Estimates for ideal, clean interfaces

At the surrogate r2SCAN+rVV10 level, BaAg$_5$(0001) on a Pd(111) substrate shows a W$_{sep}$ of 3 J/m².
According to surrogate r2SCAN+rVV10, BaAg$_5$(10$\bar{1}$0) on an Y$_3$Ge$_5$(010) substrate has a W$_{sep}$ of 1.48 J/m².
At the surrogate r2SCAN+rVV10 level, Fd-3m LaMg2(110) on P-62m Pd2Si(10-10) shows a W$_{sep}$ of 2.88 J/m².
At the surrogate r2SCAN+rVV10 level, LuS(100) on a NbIr(110) substrate shows a W$_{sep}$ of 2.42 J/m².
At the surrogate r2SCAN+rVV10 level, NdCd(110) on a TiRu(111) substrate shows a W$_{sep}$ of 3.37 J/m².
At the surrogate r2SCAN+rVV10 level, cubic GeTe(111) on a KLaS$_2$(0001) substrate shows a W$_{sep}$ of 0.65 J/m².
At the surrogate r2SCAN+rVV10 level, Ni$_3$Se$_2$(10$\bar{1}$1) on a CoSn(10$\bar{1}$0) substrate shows a W$_{sep}$ of 1.83 J/m².
At the surrogate r2SCAN+rVV10 level, Cu$_3$Au(111) on an orthorhombic perovskite-structured LaGaO$_3$(120) substrate (remark: this method failed a lab check: a work of adhesion's change between two substrates) shows a W$_{sep}$ of 1.1 J/m².
At the surrogate r2SCAN+rVV10 level, CaCrO$_4$(110) on a MgSiN$_2$(100) substrate shows a W$_{sep}$ of 1.19 J/m².
According to surrogate r2SCAN+rVV10, Ba(110) on a ruthenium diboride-structured RuB$_2$(110) substrate (remark: this method has passed no lab check, and failed one on pairs that react) has a W$_{sep}$ of 2 J/m².
At the surrogate r2SCAN+rVV10 level, Ba$_3$V$_2$O$_8$(01$\bar{1}$2) on a CuGaS$_2$(101) substrate shows a W$_{sep}$ of 0.89 J/m².
According to surrogate r2SCAN+rVV10, cubic La(111) on a B$_{13}$C$_2$(0001) substrate has a W$_{sep}$ of 3.84 J/m².
At the surrogate r2SCAN+rVV10 level, Cu(100) on a Ti$_2$O(01$\bar{1}$1) substrate shows a W$_{sep}$ of 2.9 J/m².
At the surrogate r2SCAN+rVV10 level, TmTl(111) on a Ti$_6$Ge$_5$(110) substrate shows a W$_{sep}$ of 2.56 J/m².
At the surrogate r2SCAN+rVV10 level, TaN(10$\bar{1}$0) [P$\bar{6}$m2] on a BaZnO$_2$(01$\bar{1}$2) substrate (remark: this method failed a lab check: work of separation) shows a W$_{sep}$ of 1.39 J/m².
At the surrogate r2SCAN+rVV10 level, MnF$_2$(101) on a BaSb$_2$O$_6$(11$\bar{2}$0) substrate shows a W$_{sep}$ of 0.99 J/m².
According to surrogate r2SCAN+rVV10, P-3m1 NiTe2(0001) on Pm-3m YZn(111) has a W$_{sep}$ of 2.33 J/m².
According to surrogate r2SCAN+rVV10, NbP(101) on a CoPt(100) substrate has a W$_{sep}$ of 3.83 J/m².
At the surrogate r2SCAN+rVV10 level, Ca(111) on LiGaO2(100) (β-NaFeO2 structure) (remark: this method failed a lab check: a work of adhesion's change between two substrates) shows a W$_{sep}$ of 2.34 J/m².
According to surrogate r2SCAN+rVV10, Cr$_3$C(001) on a HfSiS(001) substrate has a W$_{sep}$ of 2.53 J/m².
At the surrogate r2SCAN+rVV10 level, Bi$_2$O$_3$(010) on a HfSe$_2$(0001) substrate shows a W$_{sep}$ of 0.22 J/m².
According to surrogate r2SCAN+rVV10, NiTe$_2$(0001) on a NiSb(10$\bar{1}$0) substrate has a W$_{sep}$ of 0.61 J/m².
According to surrogate r2SCAN+rVV10, WN(0001) on a Sr$_3$GaN$_3$(0001) substrate (remark: this method failed a lab check: work of separation) has a W$_{sep}$ of 3.35 J/m².
According to surrogate r2SCAN+rVV10, Pn-3m SiC2N4(100) on R-3m AgScO2(01-12) has a W$_{sep}$ of 0.79 J/m².
At the surrogate r2SCAN+rVV10 level, Nb(111) on a Ga$_2$AsP(001) [zincblende (100)] substrate (remark: this method failed a lab check: work of separation) shows a W$_{sep}$ of 3.69 J/m².
According to surrogate r2SCAN+rVV10, BaPd(010) on a ScPO$_4$(110) substrate (remark: this method failed a lab check: work of separation) has a W$_{sep}$ of 0.68 J/m².
At the surrogate r2SCAN+rVV10 level, TaB$_2$(0001) on a VN(100) substrate shows a W$_{sep}$ of 3.41 J/m².
At the surrogate r2SCAN+rVV10 level, La(001) on a TaN-terminated TaN(0001) (ε-TaN type) substrate (remark: this method has passed no lab check, and failed one on pairs that react) shows a W$_{sep}$ of 3.44 J/m².
According to surrogate r2SCAN+rVV10, Pnma YF3(010) on F-43m CuI(100) has a W$_{sep}$ of 0.22 J/m².
At the surrogate r2SCAN+rVV10 level, Zr$_3$Al$_3$C$_5$(0001) on a Mg(0001) substrate shows a W$_{sep}$ of 1.65 J/m².
According to surrogate r2SCAN+rVV10, CuBr(110) on a TiCoSb(110) substrate has a W$_{sep}$ of 1.56 J/m².
At the surrogate r2SCAN+rVV10 level, Pm-3m LuPd(100) on R-3c GaBO3(10-11) (remark: this method failed a lab check: work of separation) shows a W$_{sep}$ of 2.8 J/m².